{"formula": "Gd2Mg2GeO7", "sg": "Pm, #6", "case": "at 300 K", "xc": "ML-r2SCAN", "isotopically pure lattice thermal conductivity [W/(m K)]": 4.2}
{"formula": "GaP (110) [F-43m]/SbI3 (10-11) [R-3]", "xc": "ML-r²SCAN+rVV10 with HSE06 band edges", "valence offset (film less substrate) [eV]": 0.66}